Estimates from a network trained on simulations (not simulated directly).

formula	symmetry	functional	Drude plasma energy ħΩ_p [eV]
CaAc2LaZn2Te3	P-1	ML-r2SCAN+rVV10	1.99
Ca3Ag8Bi	R3m, rhombohedral	ML-DFT-r2SCAN	3.15